Surrogate-model predictions

LuRh2(110) (Fd-3m) grown on GaP(110) (F-43m)
functional: estimated r²SCAN+rVV10
remark: this method failed a lab check: work of separation
work per unit area to separate the interface into two free surfaces: 2.94 J/m2